Learned estimates of DFT results for materials that may not exist.

ML-r2SCAN run on WRh3 on GaP(110) finished: interfacial energy γ = 0.53 J/m2
ML-r2SCAN run on Rh2Sn–silicon(110) interface, with Au segregated at the interface finished: interfacial energy γ = -0.71 J/m2
ML-r2SCAN run on dirhodium phosphide–AlGaN2(10-10) interface finished: interfacial energy γ = 2.04 J/m2
ML-r2SCAN run on Mo3S4–gallium arsenide (100) interface finished: interfacial energy γ = 0.72 J/m2